A fitted model's guesses for known or invented materials (not first-principles results)

We ran ML-r2SCAN+rVV10 on Ga4GeAs2Te (No. 45) and found that its average electron effective mass is 0.072 m0.
We ran ML-r2SCAN+rVV10 on ordered FrI0.25Br0.75 (No. 65) and found that its average electron effective mass is 0.34 m0.
We ran ML-r²SCAN on Sr2Si3O8 (No. 4) and found that its average electron effective mass is 0.50 m0.
We ran ML-r2SCAN+U on MgSbO(PO4) (Pmna) and found that its average electron effective mass is 1.06 m0.
When CuMn2F6 (No. 136) is calculated with ML-r2SCAN+U, the average electron effective mass is 4.7 m0.
We ran ML-r2SCAN+rVV10 on TlCoHfS3 (No. 15) and found that its average electron effective mass is 1.05 m0.
When Ca16Fe16Se5O35 (No. 62) is calculated with ML-r2SCAN+U, the average electron effective mass is 6.8 m0.
We ran ML-r²SCAN on Cs3NiH5 (No. 127) and found that its average electron effective mass is 1.19 m0.
When InSiTe (R-3m) is calculated with ML-r2SCAN+rVV10, the average electron effective mass is 0.141 m0.
We ran ML-r2SCAN+rVV10 on Li7H8O2Se2 (No. 14) and found that its average electron effective mass is 0.84 m0.
When La5O4(TeO3)2Cl3 (No. 12) is calculated with ML-r²SCAN, the average electron effective mass is 1.63 m0.
We ran ML-r2SCAN+rVV10 on C16H15La3O2 (No. 9) and found that its average electron effective mass is 7.3 m0.
When Al3VO6 (No. 146) is calculated with ML-r²SCAN, the average electron effective mass is 15.8 m0.
When ordered CaSe0.5S0.5 (No. 140) is calculated with ML-r2SCAN+rVV10, the average electron effective mass is 0.45 m0.
We ran ML-r²SCAN on InWF6 (No. 166) and found that its average electron effective mass is 0.82 m0.
We ran ML-r²SCAN on CaGa2SiO6 (No. 166) and found that its average electron effective mass is 0.39 m0.
We ran ML-r²SCAN on TlZn2F5 (Immm) and found that its average electron effective mass is 0.66 m0.
We ran ML-r2SCAN+rVV10 on Rb3InP2 (P-1) and found that its average electron effective mass is 0.225 m0.
We ran ML-r2SCAN+rVV10 on Tl2PbVCl4 (No. 1) and found that its average electron effective mass is 0.70 m0.
When Li4Sc3SbS8 (No. 166) is calculated with ML-r²SCAN, the average electron effective mass is 0.77 m0.
We ran ML-r2SCAN, without spin-orbit coupling, over all directions on Lu2CuB4O10 (No. 14) and found that its average electron effective mass is 16.2 m0.
When ScGa2BO6 (No. 46) is calculated with ML-r²SCAN, the average electron effective mass is 0.50 m0.
When Lu2MnNb12BiO36 (No. 1) is calculated with ML-r²SCAN, the average electron effective mass is 9.6 m0.
When K4MoO5 (No. 2) is calculated with ML-r²SCAN, the average electron effective mass is 9.7 m0.